Estimates for ideal, clean interfaces

ML-estimated r²SCAN+rVV10 gives NiGe(101) with a Ti(0001) overlayer a work of separation of 4.22 J/m².
ML-estimated r²SCAN+rVV10 gives Fm-3m HgPo(100) on Fd-3m YPt2(100) a work of separation of 2.17 J/m².
ML-estimated r²SCAN+rVV10 gives RbPrSe2(10-11) with a Cd(0001) overlayer (remark: this method failed a lab check: work of separation) a work of separation of 0.34 J/m².
ML-estimated r²SCAN+rVV10 predicts that AgInSe2(101) with a ZnSnF6(01-12) overlayer has a work of separation of 0.36 J/m².
ML-estimated r²SCAN+rVV10 predicts that Pm-3m ZrRu(110) on Fm-3m CoSi2(110) has a work of separation of 4.05 J/m².
ML-estimated r²SCAN+rVV10 gives CuPd(110)/C-terminated Ti3AlC(001) (antiperovskite structure) (remark: this method has passed no lab check, and failed one on pairs that react) a work of separation of 3.42 J/m².
ML-estimated r²SCAN+rVV10 gives CaS(100) with an Ir(111) overlayer (remark: this method failed a lab check: work of separation) a work of separation of 1.41 J/m².
ML-estimated r²SCAN+rVV10 predicts that Ca2GeO4(010) with a Rb2S(110) overlayer has a work of separation of 0.78 J/m².
ML-estimated r²SCAN+rVV10 gives I4/m Hf5Te4(110) on R-3 CaPdF6(01-12) (remark: this method failed a lab check: work of separation) a work of separation of 3.02 J/m².
ML-estimated r²SCAN+rVV10 predicts that P4/mmm TaRu(110) on I4/mmm TiAl3(112) has a work of separation of 4.17 J/m².
ML-estimated r²SCAN+rVV10 predicts that SrO(100) with a Nb3Au(100) overlayer (remark: this method failed a lab check: work of separation) has a work of separation of 1.9 J/m².
ML-estimated r²SCAN+rVV10 gives BeS(110) with a TmTl(110) overlayer (remark: this method failed a lab check: work of separation) a work of separation of 0.94 J/m².